Machine-learning estimates, not calculations

According to surrogate HSE06, C_As–V_As pair in charge state 0 in AlAs (zinc-blende) has a long-range migration barrier of 2.64 eV.
According to ML-estimated HSE06, one Na atom in an interstitial position next to one C atom in place of a host O atom in m-HfO2 (remark: shallow levels aren't counted) has a 0/-1 level, VBM-referenced of 2.76 eV.